Q: What does ML-r2SCAN+rVV10 give for the (20-3) ThAlInSeS4 surface (#12)?
A: The surface formation energy is 0.46 J m⁻².

Q: What does ML-r2SCAN give for the (210) Ni4GeB surface (#62)?
A: The surface formation energy is 1.83 J m⁻².

Q: What does ML-r2SCAN give for the (01-12) Co2Ga2Sn surface (#164)?
A: The surface formation energy is 1.23 J m⁻².

Q: What does ML-r2SCAN give for the (010) YLu2AgSnS7 surface (#12)?
A: The surface formation energy is 0.53 J m⁻².

Task: estimate the ML-r2SCAN+rVV10 result for the (101) ordered Al0.5Ga0.5 surface (#62).
Answer: surface formation energy 0.87 J m⁻²

Q: What does ML-r2SCAN+rVV10 give for the (10-11) surface of InSiS (P-3m1)?
A: The surface formation energy is 0.89 J m⁻².

Q: What does ML-r2SCAN+rVV10 give for the (01-12) MgBi2O4 surface (#166)?
A: The surface formation energy is 0.41 J m⁻².

Task: estimate the ML-PBEsol result for the (112) Ru2GaGe surface (#123).
Answer: surface formation energy 1.82 J m⁻²

Task: estimate the ML-r2SCAN result for the (112) surface of Mg8Ti28CoPt2Rh35 (P4/mmm).
Answer: surface formation energy 2.08 J m⁻²

Q: What does ML-r2SCAN+rVV10 give for the (001) Ba7Ga4As9 surface (#59)?
A: The surface formation energy is 0.56 J m⁻².

Task: estimate the ML-r2SCAN result for the (0001) Ca4Ti14ZnCo7Ru7 surface (#166).
Answer: surface formation energy 0.67 J m⁻²

Task: estimate the ML-r2SCAN+rVV10 result for the (0001) surface of TaNb2Te5 (P63/mmc).
Answer: surface formation energy 0.25 J m⁻²